# Neural-network predictions for real and hypothetical materials

crystal, symmetry, method, predicted E_gap [eV]
Rb2TiTeO2, Cmcm, ML-HSE06 hybrid DFT, 2.53
AgZn26O26At, F-43m, ML-HSEsol, 1.34
Ca3AlLaO6, R-3c, ML-HSE06 hybrid DFT, 5.27
SrPdO3, Cc, ML-DD-RSH-CAM with spin-orbit coupling, 2.62